{"formula": "ScInGa2GeBi3", "sg": "P3m1, no. 156", "xc": "ML-r²SCAN+rVV10", "intensity reflection coefficient at 450 nm [%]": 61}
{"formula": "KC2N7O6", "sg": "P-1", "xc": "ML-r2SCAN", "frequency of the strongest IR mode [cm^-1]": 1607}
{"formula": "La2Bi4P2RhS3", "sg": "C2/m, no. 12", "xc": "ML-r²SCAN+rVV10", "minimum unscreened ħω_p over polarizations [eV]": 0.8}
{"formula": "Ba4Ca6In45Ir9Pd6", "sg": "P4/mmm", "xc": "ML-r2SCAN", "normalized volume derivative of the magnetic moment, (V/M)(dM/dV)": 1.7}
{"formula": "Zr2GaC (zirconium gallium carbide)", "sg": "P-1, no. 2", "xc": "ML-r2SCAN", "second-order elastic constant C13 [GPa]": 75}
{"formula": "anti-PbCl2-type Cs2S (100) deposited on cubic GaAs (110)", "xc": "ML-r²SCAN+rVV10", "smallest cross-interface atomic separation [angstrom]": 3.6}
{"formula": "cubic C (111) deposited on monoclinic MgWO4 (11-1), coincidence cell 3", "xc": "ML-r²SCAN+rVV10", "interfacial dipole [eV]": 0.5}
{"formula": "C5H6N2Se", "sg": "C2/c, no. 15", "xc": "ML-r²SCAN+rVV10 shifted to the HSE06 gap", "E_onset (direct absorption, α = 1/μm) [eV]": 3.5}
{"formula": "Pr7Si7Te15PbSe3", "sg": "P1", "xc": "ML-DD-r²SCANH with spin-orbit coupling", "remark": "4f levels left out", "excess of the smallest direct bandgap over the fundamental bandgap at the DD-r2SCANH level [eV]": 0.10}
{"formula": "ordered Ti0.5Zr0.5PdSb", "sg": "I-42d, no. 122", "xc": "ML-r2SCAN", "second-order elastic constant C12 [GPa]": 99}
{"formula": "CaTeSe2", "sg": "P1, no. 1", "xc": "ML-HSE06", "estimated smallest same-k valence-to-conduction gap with SOC [eV]": 0.9}
{"formula": "ordered ZnSe0.5S0.5", "sg": "P3m1, no. 156", "xc": "ML-HSE06", "estimated electronic band gap Eg with SOC included [eV]": 2.6}
{"formula": "HfMgSi2O7", "sg": "C2, no. 5", "xc": "ML-r2SCAN", "cohesive energy per atom [eV atom⁻¹]": 6.7}
{"formula": "Ta2PdPtCu2Ga2", "sg": "P-4m2", "xc": "ML-r2SCAN", "reflectance dip wavelength [nm]": 451}
{"formula": "Al7Sc3Hf42NO7", "sg": "P3m1, no. 156", "xc": "ML-r2SCAN", "cohesive energy per atom [eV atom⁻¹]": 6.4}
{"formula": "AuRe3Se4 (gold rhenium selenide)", "sg": "P-1, no. 2", "xc": "ML-r²SCAN and r²SCAN+rVV10", "vibrational part of the static dielectric constant": 1.5}